ML-r2SCAN meta-GGA gives Sr$_3$Au in contact with HfO$_2$, interfacial oxygen 4.5 nm⁻² (remark: a learned potential made the glass) a work of adhesion W$_{ad}$ for rigid separation of 2.82 J/m2.
ML-r2SCAN meta-GGA predicts that Hf$_3$Y in contact with HfSiO$_4$, interfacial oxygen 2 nm⁻² (remark: a learned potential made the glass) has a work of adhesion W$_{ad}$ for rigid separation of 2.82 J/m2.